ML estimates for real and hypothetical materials (not calculations)

formula  space group  functional  birefringence at long wavelengths
RbSe4TaTl2  #121  ML-r²SCAN shifted to the HSE06 gap + SOC  0.176
AlO8TlW2  #62  ML-r²SCAN+U shifted to the HSE06 gap  0.030